Estimates, from a fitted model

Columns: ML-estimated band gap [eV]; ML-estimated average atomic volume [Å³]; ML-estimated bulk modulus [GPa]; ML-estimated formation enthalpy [eV per atom]; ML-estimated thermal conductivity [W m⁻¹ K⁻¹]
GeLi2S3 | 3.26, 20, 37.3, -1.0, 4.23
Ba1.95Sr0.05CdTeO6 | 3.40, 14.5, 129, -2.3, 2.93
cubic Sc2Hg0.04Cd0.96Se4 (Fd-3m) | 1.56, 25, 70, -1.5, 2.14
Ga2Nd3P4 | 0.63, 22, 83, -1.2, 3.05
LiSmTe3Zn | 1.30, 28, 32.9, -1.1, 0.94
In0.21Ga0.79Sb | 0.53, 30, 54, -0.19, 8.4
C3P3.9N0.1 | 1.85, 18.6, 17.2, 0.44, 10.3
NaGeAs0.9P0.1 | 0.99, 24, 37.2, -0.34, 2.12
Zn0.03Cd0.97GeP2 | 1.75, 22, 78, -0.18, 8.9
Cs3Cr0.8Bi1.2Br9 | 2.00, 36, 14.1, -1.4, 0.270
AuCl4Cs | 2.43, 31, 12.1, -1.1, 0.69
Cs6Mg2Cd8Te13 | 2.31, 37, 19.9, -0.9, 0.402
NaBiSO | 1.46, 19.5, 46.1, -1.1, 1.20
Al0.5Ga0.5AgTe2 | 1.69, 30, 42.7, -0.38, 1.07
Al0.52Ga0.48N | 4.59, 10.9, 207, -1.2, 46.5
Sc3TmFeS7 | 1.14, 20, 78, -1.9, 1.76